crystal; symmetry; functional; static refractive index n(0)
Co3MgMnO8; C2; ML-r2SCAN+U shifted to the HSE06 gap; 2.40